Surrogate-model predictions

At the estimated r2SCAN+rVV10 level, I4/mmm MoSi2(101) on I4/mcm CuAl2(110) shows an interface separation energy of 2.99 J/m2.

According to estimated r2SCAN+rVV10, Pnma LaScO3(100) on Pm-3m SrTiO3(110) has an interface separation energy of 2.91 J/m2.